Surrogate-model predictions

compound & system & method & binding energy E$_{b}$ (isolated defects minus complex) for (Be$_{Hf}$–F$_{O}$)$^{-1}$ from Be$_{Hf}^{-2}$ + F$_{O}^{+1}$ [eV] \\
\hline
monoclinic HfO$_{2}$ & complex formed by Hf-site Be and O-site F (Be$_{Hf}$–F$_{O}$) & estimated hybrid DFT (HSE06) & 1.17 \\